Q: What does ML-r2SCAN give for Cr8 Ga1 Gd1 Ru2 Si2 [#12]?
A: The negative of the ratio of the real to the imaginary part of the permittivity at 633 nm is 0.00.

Q: What does ML-r2SCAN+rVV10 give for PTe3 [Pmm2]?
A: The negative of the ratio of the real to the imaginary part of the permittivity at 633 nm is 1.41.

Task: estimate the ML-r2SCAN result for Al1 Ni1 Zn2 [#51].
Answer: negative of the ratio of the real to the imaginary part of the permittivity at 633 nm 0.16

Task: estimate the ML-r2SCAN result for Mn2 Ta1 V2 [#166].
Answer: negative of the ratio of the real to the imaginary part of the permittivity at 633 nm 0.01

Task: estimate the ML-r2SCAN result for Pd1 Si3 [#139].
Answer: negative of the ratio of the real to the imaginary part of the permittivity at 633 nm 0.13

Q: What does ML-r2SCAN give for Ag1 Ba1 Mg1 Y1 [#194]?
A: The negative of the ratio of the real to the imaginary part of the permittivity at 633 nm is 0.50.

Q: What does ML-r2SCAN give for Al3Ta2Ge3 [P63/mcm]?
A: The negative of the ratio of the real to the imaginary part of the permittivity at 633 nm is 0.02.

Task: estimate the ML-r2SCAN result for Ag5 Pd2 [#12].
Answer: negative of the ratio of the real to the imaginary part of the permittivity at 633 nm 0.59

Task: estimate the ML-r2SCAN result for Ca1 Ga1 P1 [#189].
Answer: negative of the ratio of the real to the imaginary part of the permittivity at 633 nm 0.03

Task: estimate the ML-r2SCAN result for Co4 Mg1 Rh1 [#140].
Answer: negative of the ratio of the real to the imaginary part of the permittivity at 633 nm 0.39

Task: estimate the ML-r2SCAN result for Au10 Ba2 Sc1 Sn12 Zn1 [#12].
Answer: negative of the ratio of the real to the imaginary part of the permittivity at 633 nm 0.33

Task: estimate the ML-r2SCAN result for Cr1 Mg1 Ni6 [#123].
Answer: negative of the ratio of the real to the imaginary part of the permittivity at 633 nm 0.47

Task: estimate the ML-r2SCAN result for Ag1 Mg1 Pd1 [#129].
Answer: negative of the ratio of the real to the imaginary part of the permittivity at 633 nm 1.82

Task: estimate the ML-r2SCAN result for Al6 Ni1 Zn5 [#71].
Answer: negative of the ratio of the real to the imaginary part of the permittivity at 633 nm 0.61

Task: estimate the ML-r2SCAN result for Hg4 Ni4 Sc3 [#217].
Answer: negative of the ratio of the real to the imaginary part of the permittivity at 633 nm 0.17

Q: What does ML-r2SCAN give for Al2 Ca2 Cr5 In1 [#6]?
A: The negative of the ratio of the real to the imaginary part of the permittivity at 633 nm is 0.04.